Neural-network predictions.

Co on W's site in WMoS4 (Cmm2) was studied in ML-r2SCAN+rVV10 with HSE06 band edges (remark: further charges may be stable), where its (+1/0) defect level above the top of the valence band equals 0.13 eV.
AlP0.4375Sb0.5625/In0.3125Al0.6875As on In0.5625Al0.4375As(001) was studied in ML-HSE06+SOC (remark: this method failed a lab check), where its ΔE_v (AlP0.4375Sb0.5625 relative to In0.3125Al0.6875As) equals 0.24 eV.
Sr2BaTeO6 (R-3) was studied in ML-r²SCAN (remark: without LO-TO splitting), where its highest optical phonon frequency at Γ equals 705 cm-1.
Within an ML model of a dielectric-dependent hybrid+SOC, a LaAl0.5Sc0.5O3/KNbO3 heterostructure, coherently strained to (001)-oriented La0.5Bi0.5InO3 (remark: this method failed a lab check) is found to have a ΔE_v (LaAl0.5Sc0.5O3 relative to KNbO3) of -0.28 eV.